Compound, Space group, System, Theory, Remark, Ionization energy [eV]
CaMn2O3, Pnma, (010) surface, ML-r2SCAN+rVV10, -, 3.43
(131)-oriented Ba2SrCd2Se6 surface, C2/m, -, ML-r2SCAN+rVV10, -, 4.68
Li2WO4 (lithium tungstate), Fd-3m, (210) surface, ML-DFT-PBEsol, -, 7.30
Y2BiScS6, Ibca, (110) surface, ML-DFT-r2SCAN, -, 5.92
(310)-oriented Li3AuZnAlAs3 surface, C222_1, -, ML-DFT-r2SCAN, -, 4.24
(211)-oriented BeCdSi2P4 surface, I-4, -, ML-r2SCAN+rVV10, -, 5.54
(010)-oriented KNaThSe3 surface, Cmcm, -, ML-DFT-r2SCAN, -, 3.94
(100)-oriented MnScO2 surface, P2_1/m, -, ML-r2SCAN+U, -, 3.89
BiAsO4 (bismuth arsenate), P2_1/c, (100) surface, ML-r2SCAN+rVV10, -, 7.60
(001)-oriented Sr5Mo2Se3Cl3O13 surface, P2_1, -, ML-DFT-r2SCAN, -, 4.72
(112)-oriented CaLa2PbO6 surface, P2_1/c, -, ML-DFT-r2SCAN, -, 5.68
(101)-oriented BeGa2GeP4 surface, I-42m, -, ML-r2SCAN+rVV10, -, 5.46
(110)-oriented Li2BeZnAs2 surface, I-42d, -, ML-r2SCAN+rVV10, -, 4.17
(10-1)-oriented Rb2SrPb2S4 surface, C2/m, -, ML-r2SCAN+rVV10, -, 4.04
(100)-oriented KAgInSbS4 surface, I-4, -, ML-r2SCAN+rVV10, -, 5.58
(110)-oriented MoIn26SnP26 surface, F-43m, -, ML-DFT-r2SCAN, -, 5.08
(11-1)-oriented Na3WN3 surface, C2/m, -, ML-DFT-r2SCAN, -, 3.14
(010)-oriented Rb5Ta2Nb3O10F10 surface, Cm, -, ML-DFT-r2SCAN, -, 5.48
(0001)-oriented W2S3Se surface, P6_3/mmc, -, ML-r2SCAN+rVV10, -, 5.43
(101)-oriented LiNdCl4 surface, P4/mmm, -, ML-r2SCAN+rVV10, 4f levels left out, 7.81
(0001)-oriented Bi6SO12 surface, R-3, -, ML-DFT-r2SCAN, -, 5.67
(101)-oriented Ba3ZrO5 surface, P4/ncc, -, ML-r2SCAN+U, -, 4.21
(110)-oriented SrSnN2 surface, I-42d, -, ML-r2SCAN+rVV10, -, 3.91
(0001)-oriented BaMnSi3O9 surface, P-6c2, -, ML-r2SCAN+U, -, 3.75